DyInS2 (space group C2, no. 5)
functional: ML-HSE06 hybrid DFT
remark: 4f levels left out
estimated band gap: 0.97 eV

Cs2Th4SbO4(PO4)5 (space group C2, no. 5)
functional: ML-HSE06 hybrid DFT
estimated band gap: 5.68 eV